Estimates from a network trained on simulations for real and hypothetical materials (not first-principles results)

When triclinic TcH₃C₂O₂I₂ [P1̄] is calculated with ML-r2SCAN+rVV10 and HSE06, the ion-clamped dielectric constant is 4.20.
When Sr4MgSn3IrO14 [P-1] is calculated with ML-HSE, the ion-clamped dielectric constant is 4.65.
We ran ML-r2SCAN+U and HSE06 on Na2MnTeO6 [R3] and found that its ion-clamped dielectric constant is 3.68.
We ran ML-HSE on triclinic MgAl₃Se₄S [P1] and found that its ion-clamped dielectric constant is 4.87.
When monoclinic Sr₂NiIrO₆ [P2₁/c] is calculated with ML-r2SCAN and r2SCAN+rVV10, the ion-clamped dielectric constant is 7.37.
We ran ML-r2SCAN0 on GeTaF7 [P21/m] and found that its ion-clamped dielectric constant is 2.48.
We ran ML-HSE on tetragonal K₃Hg₂O₄ [P4̄2₁m] and found that its ion-clamped dielectric constant is 3.37.
We ran ML-PBE0 on trigonal strontium zinc oxide (SrZnO₂) [P3₁21] and found that its ion-clamped dielectric constant is 3.33.
When orthorhombic Cu₃W₂O₉ [Pnma] is calculated with ML-r2SCAN and HSE06, the ion-clamped dielectric constant is 3.60.
When Y4N2O3 [Pnnm] is calculated with ML-r²SCAN, the ion-clamped dielectric constant is 4.94.
When trigonal Bi₂PdGeSb₂O₁₂ [P312] is calculated with ML-r²SCAN, the ion-clamped dielectric constant (r²SCAN) is 5.73.
We ran ML-r2SCAN+U and HSE06 on Ag2CuFeF7 [C2/c] and found that its ion-clamped dielectric constant is 2.74.
When Ba2ZnWO6 [P21/c] is calculated with ML-r²SCAN, the ion-clamped dielectric constant is 4.61.
When triclinic K₂BaSe₂Br₄ [P1̄] is calculated with ML-r2SCAN and r2SCAN+rVV10, the ion-clamped dielectric constant is 3.46.
We ran ML-r²SCAN on orthorhombic Se₂SiS₃ [Imm2] and found that its ion-clamped dielectric constant is 5.15.
We ran ML-r²SCAN on TlBiP2Se6 [R-3] and found that its ion-clamped dielectric constant (r²SCAN) is 8.3.